These calculated values have been blurred a little, so none is exact

Calculations on a Li dopant on a Zn site complexed with an In vacancy in monoclinic InGaZnO4 (P2/m, monoclinic) (ordered arrangement of the alloy atoms) with approximate hybrid DFT (HSE06) (remark: the host may rearrange around Li_Zn–v_In(-1); Li_Zn–v_In can rearrange into a lower defect; the host may rearrange around v_In(0)) yield a binding energy of the complex (energy released on pairing) for Li_Zn^{-1} + V_In^{0} -> (Li_Zn–V_In)^{-1} of 0.91 eV.
With approximate hybrid DFT (HSE06), we obtain for Ge on Si's site next to Pt on Si's site in diamond cubic Si (Fd-3m) a transition level ε(0/-1) measured from the VBM of 1.12 eV.